crystal, symmetry, case, functional, remark, result
monoclinic AgCl3, "C2/c, monoclinic", Cl vacancy, "an ML model of the study of a defect (r2SCAN, against HSE06's band edges)", further charges may be stable, "defect's formation energy in mid-gap, under the growth that favours it 0.64 eV"
NaCl-type LaBi (100) on top of hexagonal AlN (10-10), -, -, ML-r2SCAN+rVV10, this method failed a lab check, work of separation 1.10 J/m²
"β-Al0.5In0.25Ga1.25O3/β-Al1.5In0.25Ga0.25O3 heterostructure, coherently strained to (001)-oriented β-In0.25Ga1.75O3", -, -, an ML model of a dielectric-dependent hybrid + spin-orbit coupling, this method failed a lab check, electron barrier from the first layer into the second 0.64 eV
KNaTe, Pnma, -, ML-hybrid DFT (HSE06), -, electronic permittivity 4.04
cubic BaZrO3 (100) on top of rhombohedral Ba3Nb2O8 (01-12), -, -, ML-r2SCAN+rVV10, this method failed a lab check, work of separation 1.15 J/m²
hexagonal ZrRh6Al4 (10-11), "P-6m2, hexagonal", -, ML-DFT (r2SCAN), -, surface energy 2.14 J/m²
I41/amd WB(001) on Pm-3n Nb3Sn(100), -, -, ML-r2SCAN+rVV10, this method failed a lab check, work of separation 4.20 J/m²
Na3RhH6, Pnma, -, ML-r2SCAN+rVV10, -, bulk modulus 30.8 GPa
tetragonal HgSnAs2 (001), "I-42d, tetragonal", -, ML-r2SCAN+rVV10, -, surface energy 0.60 J/m²
tetragonal Cr3Ge2 (201), "P4/mbm, tetragonal", -, ML-RPBE, -, adsorption energy of N by RPBE -0.54 eV
orthorhombic Bi5As3Se3 (110), "Pmm2, orthorhombic", from the bulk band edges, ML-r2SCAN+rVV10, -, ionization potential 4.76 eV
monoclinic Hf3Zr2N4 (31-1), "C2/m, monoclinic", -, ML-DFT (LDA), -, work function 3.00 eV